Estimates, from a fitted model

compound | ML-estimated band gap [eV]
CaCeN2 (calcium cerium nitride) [P4/nmm]: 1.9
V2Tl4Se11: 1.1
Al2PbSiSe6: 2.3
CaZn1.88Mg0.12N2: 2.0
CoSbSe3: 0.8
HgH2Se5Te [C2/c]: 1.7
CaSnAg2S4 (calcium tin silver sulfide): 1.7
Zn3SbN: 0.54
K1.25Bi7.25Ba0.105Pb3.395S15: 1.0
Ca3GaTe4Cl: 1.9
Al0.15Ga4.85As3Te3: 1.3
Ba2Y3AlSe8: 2.4
Al0.9Ga0.1As0.533Sb0.467: 1.6
Eu2S3 (europium sulfide): 1.7
Sr3Y(BS3)3: 3.3
BaCoNO [Cmcm]: 0.66